Wherever a method is named below, the value is a machine-learned estimate of what it would give, not a calculation or measurement. Some random noise has been added.

With the estimated DFT-HSE06 functional, the Eb (neutral defects, energy cost of separating the pair) for vanadium in an interstitial position next to C at a substitutional site in germanium (Ge) works out to 1.9 eV.
The table lists the estimated DFT-HSE06 binding energy E_b (isolated defects minus complex) for neutral defects for Cl_{Si}–Sc_{Si} in diamond cubic elemental silicon (Fd-3m) as 3.1 eV.
Estimated DFT-HSE06 | the O<sub>Si</sub>-Zn<sub>i</sub> complex in diamond cubic silicon | binding energy for neutral pair from neutral constituents (isolated defects minus complex) | about 2.99 eV
For a single Te4V defect in Ge after capturing titanium at an interstitial site (remark: all defects neutral), the interstitial-to-cluster binding energy expected from estimated DFT-HSE06 is 1.2 eV.
Density functional theory with estimated DFT-HSE06 puts the binding energy (positive if they attract) (between neutral defects) for Na on Ge's site next to Y on Ge's site in zinc-blende SiGe (F-43m, an ordered alloy) at 3.0 eV.
The binding energy (positive if they attract) (between neutral defects) obtained with estimated DFT-HSE06 for Be on Ge's site next to interstitial vanadium in diamond-cubic Ge (Fd-3m) is 2.4 eV.
Question: For a pair made of a Ge-site vacancy and substitutional Ag on the Ge site in zinc-blende Si0.5Ge0.5 (atomically ordered alloy), what is the association energy for neutral defects (energy cost of separating the pair) in estimated DFT-HSE06? Answer: 1.8 eV.
In the case of the complex formed by a Na-for-Ge substitution and a Ba-for-Si substitution (Na_Ge–Ba_Si) in zinc-blende SiGe (ordered arrangement of the alloy atoms), the E_bind (energy cost of separating the pair) for neutral pair from neutral constituents from estimated DFT-HSE06 is 2.9 eV.
When a single AlV defect in diamond cubic Si (Fd-3m) with the lithium interstitial attached (remark: all defects neutral) is treated with estimated DFT-HSE06, the interstitial-to-cluster binding energy is 1.4 eV.
If you need the total binding energy for a monovacancy with two Al and two S substituted in its first shell in Si-I (remark: all defects neutral), estimated DFT-HSE06 gives 7.7 eV.
For the binding energy (positive if they attract) (between neutral defects) for the Hf-Pt pair (Hf_Ge–Pt_Ge) in diamond-cubic Ge (Fd-3m), the estimated DFT-HSE06 value is about 1.3 eV.
Here the incremental interstitial binding energy for the complex formed when the Ag_i defect joins the dopant-decorated vacancy S3V in diamond-cubic Ge (remark: all defects neutral) is given by estimated DFT-HSE06 as 2.8 eV.
Density functional theory with estimated DFT-HSE06 puts the total vacancy-dopant binding energy for a vacancy with two Mg and two In on neighbouring lattice sites in diamond-cubic Ge (Fd-3m) (remark: all defects neutral) at 4.32 eV.
In the case of the Zr_Ge–S_i pair in zinc-blende Si0.5Ge0.5 (F-43m, no. 216, atomically ordered alloy), the pair binding energy for neutral pair from neutral constituents (positive = bound) from estimated DFT-HSE06 is 2.25 eV.
The estimated DFT-HSE06 sequential binding energy (energy with which the preformed neutral cluster holds one further neutral interstitial) for carbon at an interstitial site attached to a vacancy whose nearest neighbours include two S in diamond cubic silicon (Fd$\bar{3}$m) is 2.00 eV.
